According to ML-r²SCAN, MoReC(110) surface (Pna2_1) has a γ_surf of 2.96 J m-2.
According to ML-r2SCAN+rVV10, Nb3Ge(100) [Pm-3n] with a ZnTe(110) [F-43m] overlayer (remark: this method failed a lab check) has a work of interfacial separation of 1.88 J m-2.
At the ML-r²SCAN level, melt-quenched amorphous Mo0.57B0.43 (remark: a learned potential made the glass; the modulus is about 15% above a fully relaxed glass's) shows a tensile modulus of 274 GPa.
At the ML-r2SCAN+rVV10 level, ZnSbSe4 (C2/m) shows an enthalpy of formation of -0.25 eV/atom.
At the ML-r²SCAN level, LiTlCd2FeS4 (P3m1) shows an effective mass of holes of 3.5 m0.
According to an ML model of a dielectric-dependent hybrid + spin-orbit coupling, a PbHfxTi1−xO3 (x = 0.75)/SrxPb1−xZrO3 (x = 0.5) heterostructure on a (001) BaTiO3 substrate (remark: this method failed a lab check) has a band offset VBM(PbHf0.75Ti0.25O3) − VBM(Sr0.5Pb0.5ZrO3) of -0.05 eV.
At the ML-r²SCAN level, a neutral As vacancy in Ti7AsSeS5 (R-3m) (As-rich) shows a formation enthalpy of 2.94 eV.
At the ML-HSE06 + spin-orbit coupling level, In0.1875Ga0.8125As/Ge on In0.25Ga0.75As(001) (remark: this method failed a lab check) shows a band offset VBM(In0.1875Ga0.8125As) − VBM(Ge) of -0.56 eV.
At the ML-r2SCAN+rVV10 level, ML PdSe2 in contact with TiN(110) shows an energy per unit area to separate the interface into unrelaxed slabs of 2.72 J m-2.
At the ML-PBEsol + spin-orbit coupling level, La2Al5Au5 (P6/mmm) shows a room-temperature resistivity of 25.1 micro-ohm cm.
At the ML-r2SCAN with HSE06 band edges level, the PtIn2/AlSb(110) interface (remark: this method failed a lab check) shows a barrier height ΦBn of 0.99 eV.
According to ML-r²SCAN, neutral V_Pd in Fe4TaPd (C2/m) (Pd-rich) has a formation enthalpy of 2.28 eV.
At the ML-r²SCAN level, Sc2Mg3Co3 (R-3m) shows an enthalpy of formation of -0.03 eV/atom.
According to an ML model of a dielectric-dependent hybrid + spin-orbit coupling, a β-Al1.25In0.25Ga0.5O3/β-Al0.5In0.25Ga1.25O3 heterostructure on a (001) β-Al0.5Ga1.5O3 substrate (remark: this method failed a lab check) has a band offset VBM(β-Al1.25In0.25Ga0.5O3) − VBM(β-Al0.5In0.25Ga1.25O3) of -0.28 eV.
According to ML-RPBE, the (332) surface of Ti10ZnSb5 (I422) has a DFT-RPBE OH adsorption energy of -2.17 eV.
According to ML-r2SCAN+rVV10 with HSE06 band edges, a film of Ag2BaSnS4(001) [I222] on HoAuSn(110) [F-43m] (remark: 4f levels left out) has a band offset VBM(Ag2BaSnS4) − VBM(HoAuSn) of -0.63 eV.